Output of a DFT surrogate for materials that may not exist:

| Formula | Symmetry | System | Method | Remark | Result |
|---|---|---|---|---|---|
| amorphous Hf0.7Ti0.3O1.45N0.36 on GaN | - | - | ML-r2SCAN with hybrid band edges | a learned potential made the glass; this method failed a lab check | electron barrier height 0.80 eV |
| NpYRb$_{2}$S$_{6}$ | Fm$\bar{3}$m | - | ML-r2SCAN+rVV10 | - | m$_{h}$ 0.92 mₑ |
| SnY$_{3}$N$_{4}$ | Pm$\bar{3}$m | - | ML-r2SCAN | without LO-TO splitting | ω$_{max}$(Γ) 427 cm-1 |
| BaTiB2RuS7 | P21212 | - | ML-r2SCAN+rVV10 | - | formation energy per atom -1.13 eV atom⁻¹ |
| Ca$_{2}$P$_{2}$S$_{6}$ | P2$_{1}$/c | nitrogen substitutional on sulfur | ML-r2SCAN with HSE06 band edges | further charges may be stable | (+/0) level relative to the valence band maximum 0.75 eV |
| Sn(100)/LiF(110) (rock salt type) | - | - | ML-r2SCAN+rVV10 | this method failed a lab check | work of separation 0.34 J/m² |
| TiSi$_{2}$ on an AlGaSb$_{2}$(110) substrate | - | - | ML-r2SCAN | - | specific interfacial energy 1.27 J/m² |
| Ni$_{2}$UAs$_{2}$ | P4/nmm | - | ML-r2SCAN | - | bulk modulus K 134 GPa |
| MoS$_{2}$ monolayer channel with an a-Ti$_{0.8}$Sr$_{0.2}$O$_{1.8}$ dielectric | - | - | ML-r2SCAN with hybrid band edges | a learned potential made the glass; this method failed a lab check | electron barrier height 1.35 eV |
| Mg5V5Bi6Rh4O30 | P1 | - | ML-r2SCAN+U | - | m$_{h}$ 9.3 mₑ |
| ZrGa2 on β-Ga2O3(010) | - | - | ML-r2SCAN | - | specific interfacial energy 0.49 J/m² |
| InNbNpO$_{4}$F$_{4}$ | P1 | - | ML-r2SCAN+rVV10 | - | m$_{h}$ 34 mₑ |